Surrogate-model predictions for real and hypothetical materials (not first-principles results).

[ML-r2SCAN+rVV10 with HSE06 band edges] RuAl(110) in contact with SiC(110) (zinc blende structure): electron barrier = 0.68 eV
[ML-r2SCAN+rVV10 with HSE06 band edges] Y(0001) in contact with MgF₂(110) (rutile type): electron barrier = 1.87 eV
[ML-r2SCAN+rVV10 with HSE06 band edges] Ru(0001) in contact with Sr-terminated SrSnO₃(010) (orthorhombic perovskite type): electron barrier = 0.42 eV
[ML-r2SCAN+rVV10 with HSE06 band edges] Os(0001) on C(110) (diamond structure): electron barrier = 4.18 eV